Values estimated by a neural network for materials that may not exist (not first-principles results):

When the CuAl(001) (C2/m)/ZnGa₂O₄(100) (Fd-3m) interface is calculated with ML-r2SCAN+rVV10 (remark: this method failed a lab check), the ideal work of separation is 2.65 J m-2.
We ran ML-r2SCAN+rVV10 on the Os(0001) (P6₃/mmc)/Au(110) (Fm-3m) interface (remark: this method failed a lab check) and found that its ideal work of separation is 3.37 J m-2.
We ran ML-r2SCAN+rVV10 on the Pt(100) (Fm-3m)/NaScO₂(0001) (R-3m) interface (remark: this method failed a lab check) and found that its ideal work of separation is 0.73 J m-2.
When the SrZnF₄(101) (I4₁/a)/LuNbO₄(22-1) (C2/c) interface is calculated with ML-r2SCAN+rVV10 (remark: this method failed a lab check), the ideal work of separation is 1.63 J m-2.
When I4/mcm Zr2Ni(110) on P63/mmc Mg(0001) is calculated with ML-r2SCAN+rVV10 (remark: this method failed a lab check), the ideal work of separation is 2.39 J m-2.
When the MgWO₄(010) (P2/c)/NbN(10-11) (P-6m2) interface is calculated with ML-r2SCAN+rVV10 (remark: this method failed a lab check), the ideal work of separation is 2.43 J m-2.
When the BaSi₂O₅(100) (Pnma)/V₃Sb(100) (Pm-3n) interface is calculated with ML-r2SCAN+rVV10 (remark: this method failed a lab check), the ideal work of separation is 1.16 J m-2.
When the VIr₃(111) (Pm-3m)/LaZn₅(0001) (P6/mmm) interface, coincidence cell 2 is calculated with ML-r2SCAN+rVV10 (remark: this method failed a lab check), the ideal work of separation is 4.29 J m-2.
When P42/mnm MoO2(100) on Pnma ThSe2(001), fit 2 is calculated with ML-r2SCAN+rVV10 (remark: this method failed a lab check), the ideal work of separation is 0.92 J m-2.
When the Ba₂TiSi₂O₈(100) (P4bm)/GaN(0001)A (P6₃mc) interface is calculated with ML-r2SCAN+rVV10 (remark: this method failed a lab check), the ideal work of separation is 1.89 J m-2.
We ran ML-r2SCAN+rVV10 on Pm-3m ZrRu(110) on Pnma GeSe(100) (remark: this method failed a lab check) and found that its ideal work of separation is 2.24 J m-2.
When the Rh₂P(110) (Fm-3m)/SrO(100) (Fm-3m) interface is calculated with ML-r2SCAN+rVV10 (remark: this method failed a lab check), the ideal work of separation is 1.02 J m-2.
When the Hf₂S(10-12) (P6₃/mmc)/HfZrO₄(001) (P2₁) [ferroelectric hafnia (100)] interface is calculated with ML-r2SCAN+rVV10 (remark: this method failed a lab check), the ideal work of separation is 2.79 J m-2.
We ran ML-r2SCAN+rVV10 on the YOF(01-12) (R-3m)/Co₂MnGe(110) (Fm-3m) interface (remark: this method failed a lab check) and found that its ideal work of separation is 0.96 J m-2.
We ran ML-r2SCAN+rVV10 on P63/mmc Ti(0001) on Cmcm Hf3AlN(001) (remark: this method failed a lab check) and found that its ideal work of separation is 3.81 J m-2.
When the W(100) (Im-3m)/SrTiO₃(100) (Pm-3m) interface is calculated with ML-r2SCAN+rVV10 (remark: this method failed a lab check), the ideal work of separation is 3.02 J m-2.
When the Au(111) (Fm-3m)/GaP(110) (F-43m) interface is calculated with ML-r2SCAN+rVV10 (remark: this method failed a lab check), the ideal work of separation is 1.33 J m-2.
When Im-3m Nb(110) on R-3m NaTmS2(0001) is calculated with ML-r2SCAN+rVV10 (remark: this method failed a lab check), the ideal work of separation is 0.44 J m-2.
We ran ML-r2SCAN+rVV10 on the RbErO₂(0001) (R-3m)/WSe₂(0001) (P6₃/mmc) interface, coincidence cell 2 (remark: this method failed a lab check) and found that its ideal work of separation is 0.28 J m-2.
When the Ga₂AsP(100) (P-4m2) [zincblende (110)]/BaCu₂O₂(001) (I4₁/amd) interface, coincidence cell 2 is calculated with ML-r2SCAN+rVV10 (remark: this method failed a lab check), the ideal work of separation is 0.99 J m-2.
We ran ML-r2SCAN+rVV10 on the YPt₃(110) (Pm-3m)/CdP₂(100) (Pna2₁) interface (remark: this method failed a lab check) and found that its ideal work of separation is 2.48 J m-2.
We ran ML-r2SCAN+rVV10 on Cmcm CsCuO(100) on I4/mmm Ca4As2O(001) (remark: this method failed a lab check) and found that its ideal work of separation is 0.73 J m-2.
We ran ML-r2SCAN+rVV10 on the W(111) (Pm-3n)/4H SiC(11-20) interface (remark: this method failed a lab check) and found that its ideal work of separation is 4.57 J m-2.
When P-4m2 AlInP2(001) [zincblende (100)] on Fm-3m AgCl(100), fit 2 is calculated with ML-r2SCAN+rVV10 (remark: this method failed a lab check), the ideal work of separation is 0.99 J m-2.